# Learned estimates of DFT results for materials that may not exist (not first-principles results)

1. silver cadmium gallium selenide (AgCd2GaSe4) (No. 121): ML-r²SCAN and r²SCAN+rVV10 static ε_r 10
2. Cs2Li2HfHgTe6 (Cmce): ML-r²SCAN and r²SCAN+rVV10 static ε_r 12
3. Sr2Nb2O7 (Cmc21): ML-DFT (r2SCAN) static ε_r 57
4. lutetium yttrium sulfide (LuY3S6) (No. 11): ML-r²SCAN+rVV10, with PBEsol+U's ε∞ static ε_r 16
5. TbH2Br (No. 166): ML-r²SCAN and r²SCAN+rVV10 static ε_r 10
6. MgThO4·H2O (No. 15): ML-DFT (r2SCAN) static ε_r 14
7. Pb4BrO2F3 (No. 30): ML-DFT (r2SCAN) static ε_r 25
8. tin bromide (SnBr2) (No. 62): ML-r²SCAN and r²SCAN+rVV10 static ε_r 36
9. Mg2Co3O8 (P-1): ML-r²SCAN+U static ε_r 13
10. Mg2(O2)Cl2 (No. 2): ML-DFT (r2SCAN) static ε_r 5.8
11. thallium strontium oxide (Tl2Sr2O5) (No. 36): ML-DFT (r2SCAN) static ε_r 17
12. monoclinic K3Na(SeO4)2: ML-r²SCAN0 static ε_r 7
13. calcium zinc cobalt fluoride (CaZnCoF6) (No. 163): ML-r²SCAN+U and HSE06 static ε_r 7
14. SbP2O7 (No. 1): ML-DFT (r2SCAN) static ε_r 10
15. BaAl2(P2S7)2 (No. 24): ML-r²SCAN+U and HSE06 static ε_r 7
16. YTaO4 (P2/c): ML-DFT (r2SCAN) static ε_r 16